Approximate values from a learned model (not calculations):

ML-r2SCAN meta-GGA run on largely disordered Ca3Hf on top of a-ZrO2, with 4.5 interfacial O atoms per nm² (remark: a learned potential made the glass; this method failed a lab check) finished: effective metal work function = 3.5 eV
ML-r2SCAN meta-GGA run on double perovskite La2MgSnO6(010) surface finished: ionization potential (IP) = 6.1 eV
ML-r2SCAN+rVV10 run on tetragonal Mg2PbGeP4 [#82], temperature: 300 finished: κL (avg., isotopically pure, 300 K, r2SCAN-BTE) = 13 W/mK
ML-r2SCAN+U and HSE06 run on triclinic V3CrHf2O9 (vanadium chromium hafnium oxide) [#1] finished: electronic contribution to the dielectric constant = 5.4
ML-r2SCAN with HSE06 band edges run on ZrB12 on InGaAs2(001) (remark: this method failed a lab check) finished: n-SBH = -0.2 eV
an ML model of the study of adsorption in HSE06+D4 (starting from r2SCAN's structures) run on orthorhombic K3Ga2N3 (potassium gallium nitride) [#63], (021) face finished: energy of adsorption of nitrogen from D4-corrected HSE06 = 1.2 eV
ML-r2SCAN with HSE06 band edges run on CoGa3 on AlN(000-1) (remark: this method failed a lab check) finished: n-SBH = 2.7 eV
ML-r2SCAN with HSE06 band edges run on CaNaScS3 [P21/m], Zr on Sc's site (remark: further charges may be stable) finished: trap level Et − Ev (+/0) = 2.2 eV